MgCu6Al6 (Immm), (001) surface / ML-r²SCAN / energy of hydrogen adsorption with the regularized-restored SCAN (r²SCAN) functional: -0.29 eV